Estimates for ideal, clean interfaces

Task: estimate the ML-predicted r2SCAN+rVV10 result for LaBO3(101) (Pnma) with a TiRe(100) (Pm-3m) overlayer (remark: this method failed a lab check: work of separation).
Answer: separation work 1.4 J m-2

Task: estimate the ML-predicted r2SCAN+rVV10 result for Pnma Ba3GeO(010) on Fm-3m BaO(100).
Answer: separation work 0.7 J m-2

Q: What does ML-predicted r2SCAN+rVV10 give for Sn-terminated Zr2SnC(0001) covered by V(110) (remark: this method has passed no lab check, and failed one on pairs that react)?
A: The ideal work of separation (W_sep) is 3.7 J m-2.

Task: estimate the ML-predicted r2SCAN+rVV10 result for RbSmS2(0001) (R-3m) with a Ba2ZnBi2(011) (Ibam) overlayer.
Answer: separation work 0.3 J m-2

Task: estimate the ML-predicted r2SCAN+rVV10 result for Zn2PN3(100) (Cmc21) with a Mo(110) (Im-3m) overlayer (remark: this method failed a lab check: work of separation).
Answer: separation work 2.2 J m-2

Q: What does ML-predicted r2SCAN+rVV10 give for Fm-3m Pd(100) on Fd-3m LaRu2(111)?
A: The separation work is 3.6 J m-2.

Task: estimate the ML-predicted r2SCAN+rVV10 result for TlBiTe2(0001) (R-3m) with a La2O3(01-11) (P-3m1) overlayer.
Answer: separation work 0.3 J m-2

Task: estimate the ML-predicted r2SCAN+rVV10 result for Fm-3m Cu(111) on P-3m1 Pr2O3(0001) (remark: this method failed a lab check: work of separation).
Answer: separation work 1.1 J m-2